Surrogate-model predictions (not calculations).

With an ML model of a dielectric-dependent hybrid + SOC, we obtain for the BiYO3–BaxSr1−xZrO3 (x = 0.5) heterointerface, coherently strained to (001)-oriented Ba0.5Pb0.5Sn0.5Ti0.5O3 (remark: this method failed a lab check) a valence band offset of the first layer with respect to the second layer of 1.39 eV.

Calculations on the (10-14) surface of LiNaCl2 in R-3m with ML-r²SCAN yield an E_surf of 0.22 J m-2.